Na2NiF8 (P21/c); ML-hybrid DFT (HSE06); predicted electronic band gap 2.85 eV
Y4AuO4(PO4)3 (P1); ML-hybrid DFT (HSE06); predicted electronic band gap 2.39 eV
NiBi2PtO6 (Cm); ML-hybrid DFT (HSE06); predicted electronic band gap 2.17 eV
Tl2SrInCl5 (Cmc21); ML-hybrid DFT (HSE06); predicted electronic band gap 3.26 eV
TbPdCu4 (F-43m); ML-hybrid DFT (HSE06) (remark: 4f levels left out); predicted electronic band gap 0.00 eV
RbAuPaTe3 (Cmcm); ML-hybrid DFT (HSE06); predicted electronic band gap 1.80 eV
Ta2O5 (ditantalum pentoxide) (C2); ML-DD-RSH-CAM with spin-orbit coupling; predicted electronic band gap 4.91 eV
Nb14Zn3P2S5O8 (Cm); ML-hybrid DFT (HSE06); predicted electronic band gap 0.00 eV
Na13Cu15S14 (P1); ML-HSE06+D3; predicted electronic band gap 1.96 eV
Ca8Rh12O25(O2) (Cmm2); ML-hybrid DFT (HSE06); predicted electronic band gap 1.12 eV
Sb3AsS6 (P21/m); ML-HSE06+D3; predicted electronic band gap 0.80 eV
Rb2HfO3 (Pnma); ML-hybrid DFT (HSE06); predicted electronic band gap 4.95 eV
K4CaO3 (Cc); ML-DD-r²SCANH with spin-orbit coupling; predicted electronic band gap 4.84 eV
Mg6Pb5F22 (Pc); ML-hybrid DFT (HSE06); predicted electronic band gap 6.27 eV
LiCa2GeO4F3 (Cm); ML-hybrid DFT (HSE06); predicted electronic band gap 5.39 eV
NaIn3Ag2As3O15 (P1); ML-hybrid DFT (HSE06); predicted electronic band gap 1.78 eV
Si10H12CuN8O (P2/m); ML-hybrid DFT (HSE06); predicted electronic band gap 3.11 eV
Pm2SiO4Se (Pbcm); ML-hybrid DFT (HSE06) (remark: 4f levels left out); predicted electronic band gap 3.53 eV
TeSi4O9Br2 (P1); ML-hybrid DFT (HSE06); predicted electronic band gap 4.59 eV
Sr5O4(SeO4) (P21/c); ML-hybrid DFT (HSE06); predicted electronic band gap 3.42 eV
Pr2Nb2Tl2GeCl14 (P-3m1); ML-hybrid DFT (HSE06) (remark: 4f levels left out); predicted electronic band gap 1.76 eV
TmInOS2 (P-3m1); ML-HSE06+D3 (remark: 4f levels left out); predicted electronic band gap 2.67 eV
Sr3Tb4O9 (Cc); ML-hybrid DFT (HSE06) (remark: 4f levels left out); predicted electronic band gap 5.34 eV
AlAgF3 (P21/m); ML-hybrid DFT (HSE06); predicted electronic band gap 1.01 eV
MgHgS2 (Pna21); ML-G0W0 with spin-orbit coupling; predicted electronic band gap 2.69 eV
AuScCr2O8·2H2O (P-1); ML-hybrid DFT (HSE06); predicted electronic band gap 2.56 eV
Rb2PaI4Cl2 (Amm2); ML-hybrid DFT (HSE06); predicted electronic band gap 3.12 eV
RaSrSi2Pb2O10 (C2/c); ML-hybrid DFT (HSE06); predicted electronic band gap 2.78 eV
Ag2PtF6 (R-3); ML-hybrid DFT (HSE06); predicted electronic band gap 4.11 eV
Sc2Te2S2O13 (P-1); ML-HSE06 with spin-orbit coupling; predicted electronic band gap 5.20 eV
Te5H10F2N2 (C2/c); ML-hybrid DFT (HSE06); predicted electronic band gap 1.35 eV
Mg2CrNi4As3O20 (Fdd2); ML-hybrid DFT (HSE06); predicted electronic band gap 0.81 eV